Output of a DFT surrogate for possibly hypothetical materials:

When NbAs(001) (I41md) on top of SrBi2Ta2O9(100) (Cmc21) is calculated with ML-r2SCAN+rVV10 (remark: this method failed a lab check), the work of interfacial separation is 3.50 J/m2.
When a neutral sulfur vacancy in Pt3PdS4 [P42/m] (S-rich) is calculated with ML-r2SCAN+rVV10, the E_f is 3.63 eV.
When a (001) slab of FeCoSe4 [P21/c] is calculated with ML-r2SCAN+rVV10, the work function φ is 4.97 eV.
We ran ML-r2SCAN on amorphous P46Cu41Hf13 oxide (remark: a learned potential made the glass) and found that its ε(0) is 8.5.
When ZrSi on F-terminated diamond(110) is calculated with ML-r2SCAN with HSE06 band edges (remark: this method failed a lab check), the Φ_Bn is 0.82 eV.
We ran ML-r2SCAN+rVV10 on PdFe5Te12 [C2/m] and found that its intraband plasma frequency is 2.52 eV.
When Sc9K2CsTe12 [C2/m] is calculated with ML-r2SCAN+rVV10, the bulk modulus is 41.9 GPa.
When amorphous Mg17.6Ge14.5Si7.1O60.8 is calculated with ML-r2SCAN with HSE06's shift (remark: a learned potential made the glass; this method failed a lab check), the estimated Tauc band gap is 4.57 eV.
We ran ML-HSE06 on a chromium vacancy in CrGa6O12 [R-3] (remark: further charges may be stable) and found that its E(1−/0) - E_VBM is 1.64 eV.
When Ti2BeSe2S2 [C2/m] is calculated with ML-HSE06, the estimated E_gap is 0.33 eV.
We ran an ML model of a learned potential on amorphous Si57Y23Sr20 oxynitride with 35% N and found that its density (d) is 3.74 g cm⁻³.
We ran ML-r2SCAN on amorphous cobalt-molybdenum-zirconium-silicon (59 at.% Co, 15 at.% Mo, 15 at.% Zr and 11 at.% Si) (remark: a learned potential made the glass) and found that its mass per unit volume is 8.26 g cm⁻³.